| Compound | Symmetry | System | Method | Remark | Result |
|---|---|---|---|---|---|
| fcc lithium | - | isolated Pt impurity | ML-r²SCAN | - | heat of solution from its element -1.99 eV |
| Co12FeMnSmSi3(111) | P4/mmm | - | an ML model of the study of adsorption in HSE06+D4 (starting from r2SCAN's structures) | - | adsorption energy of N by HSE06+D4 -1.27 eV |
| KNi6Te2 | I4mm | - | ML-DFT-LDA | - | predicted band gap 0.00 eV |
| Si-Al-Ti-O glass (cation ratio Si:Al:Ti = 74:20:6) | - | - | an ML model of a learned potential | - | density 2.27 g/cm³ |
| NiRh2Ge3 | P212121 | - | ML-r²SCAN | - | bulk modulus 166 GPa |
| PAs2 | Pbam | As/P site exchange, charge: 0 | ML-r2SCAN+rVV10 | - | energy to exchange two nearby atoms 0.17 eV |
| amorphous Sc0.7Ca0.3O1.35 on InAlAs2 | - | - | ML-r2SCAN with hybrid band edges | a learned potential made the glass; this method failed a lab check | electron barrier 1.85 eV |
| HfPbO4 | P-421m | - | ML-r2SCAN+rVV10 | - | predicted band gap 1.51 eV |
| Mo3Ga2N6 | P63/mcm | Mo vacancy hopping, path: the easiest | ML-r2SCAN on a learned potential's paths | - | migration barrier 3.43 eV |
| GaKAs2Se6S | C2/c | - | ML-r2SCAN+rVV10 | - | hole mass 1.69 m_e |
| O-doped Au at 800 K | - | - | ML-r²SCAN | - | free energy of segregation to grain boundaries -0.35 eV |
| SrPr2PtO5 | P4/mbm | (210) surface, from the bulk band edges | ML-r²SCAN | 4f levels left out | ionization energy 4.22 eV |
| single-layer SnSe2 supported on Pb(110) | - | - | ML-r2SCAN+rVV10 with HSE06 band edges | this method failed a lab check | electron barrier 0.05 eV |
| amorphous La0.6P0.4O1.9 on monolayer WSe2 | - | - | ML-r2SCAN with hybrid band edges | a learned potential made the glass; this method failed a lab check | electron barrier 2.98 eV |
| AlLuF6 | Aem2 | - | ML-GGA-PBEsol | - | shear modulus 45.6 GPa |
| Ca/P-doped SiO2 glass (22 cation % Ca and 2 cation % P) | - | - | ML-r2SCAN+rVV10 | a learned potential made the glass | Young's modulus 65 GPa |